# Surrogate-model predictions for known or invented materials (not calculations)

Calculations on monoclinic TaO(PO4) (space group Cc) with ML-r2SCANh yield a static dielectric constant of 13.4.
With ML-r2SCAN+U and HSE06, we obtain for CaMnTeS6 (space group P312) a static dielectric constant of 16.6.
Calculations on orthorhombic Lu2TiO5 (space group P212121) with ML-r2SCANh yield a static dielectric constant of 16.4.
With ML-HSE06, we obtain for triclinic Rb3As4OBr2Cl4F7 (space group P1) a static dielectric constant of 6.7.
With ML-r²SCAN, we obtain for rhombohedral YBiTe3 (space group R3m) a static dielectric constant of 31.4.
With ML-r²SCAN, we obtain for monoclinic Mg2BN2Br (space group C2/c) a static dielectric constant of 8.9.
Calculations on monoclinic Be3Hf2O7 (space group C2) with ML-r²SCAN yield a static dielectric constant of 14.4.
With ML-r²SCAN, we obtain for tetragonal GaWSbO6 (space group I-4m2) a static dielectric constant of 41.1.
Calculations on monoclinic Cu2ZnSiTe2Se2 (space group C2) with ML-r²SCAN yield a static dielectric constant of 11.9.
With ML-r²SCAN, we obtain for triclinic BaBi6V4O20 (space group P-1) a static dielectric constant of 35.4.
Calculations on monoclinic ZrPt7Se8O8 (space group C2/m) with ML-r2SCAN and r2SCAN+rVV10 yield a static dielectric constant of 16.2.
With ML-HSEsol, we obtain for triclinic KRbCuAuCl4 (space group P-1) a static dielectric constant of 5.88.
Calculations on trigonal Mg2Ga2Se4S (space group P-3m1) with ML-r2SCAN and PBEsol+U yield a static dielectric constant of 11.9.
With ML-r²SCAN, we obtain for La3CuAsS7 (space group P63) a static dielectric constant of 15.8.
With ML-r²SCAN, we obtain for orthorhombic Al5SbAs3IrS6 (space group Pmm2) a static dielectric constant of 10.4.
Calculations on trigonal SrY2Te4 (space group P-3c1) with ML-r2SCAN and r2SCAN+rVV10 yield a static dielectric constant of 13.7.
With ML-r²SCAN, we obtain for tetragonal SnGeSi2 (space group I-42d) a static dielectric constant of 14.3.
With ML-r2SCAN and r2SCAN+rVV10, we obtain for tetragonal Sr40Sb20Te2Se5S3 (space group I-4) a static dielectric constant of 16.1.
With ML-r2SCAN+U and HSE06, we obtain for orthorhombic TiBeAlVGa3O10 (space group Pnma) a static dielectric constant of 12.6.
Calculations on orthorhombic CoS2O5 (space group Cmcm) with ML-r2SCAN+U and HSE06 yield a static dielectric constant of 6.37.
With ML-r2SCAN+rVV10 and PBEsol, we obtain for SrSb2Te4 (space group P21/m) a static dielectric constant of 54.5.
With ML-r²SCAN, we obtain for monoclinic GaNb3O9 (space group C2/c) a static dielectric constant of 8.7.
Calculations on Y4Ga3FeO12 (space group Pnma) with ML-r²SCAN yield a static dielectric constant of 21.0.
With ML-r²SCAN, we obtain for triclinic K2NaVO4 (space group P-1) a static dielectric constant of 7.3.
With ML-r²SCAN, we obtain for monoclinic SrCaPb4F12 (space group P21) a static dielectric constant of 21.6.
Calculations on monoclinic WMoO6 (space group P21/c) with ML-r²SCAN yield a static dielectric constant of 77.
With ML-r²SCAN, we obtain for monoclinic Cd5(BO3)3Br (space group Cm) a static dielectric constant of 11.5.
With ML-r2SCAN+U and HSE06, we obtain for FeNiPb2O4 (space group P21212) a static dielectric constant of 28.9.
Calculations on CoRhO3 (space group P41212) with ML-PBEsol+U yield a static dielectric constant of 19.0.
Calculations on triclinic LaTiGeO5 (space group P-1) with ML-r2SCAN+U and HSE06 yield a static dielectric constant of 17.1.
Calculations on Cu2P2O7 (space group C2/m) with ML-r2SCAN and HSE06 yield a static dielectric constant of 8.1.
With ML-r2SCAN+U, with HSE06's ε∞, we obtain for monoclinic K2NaSeO4 (space group P21/m) a static dielectric constant of 7.2.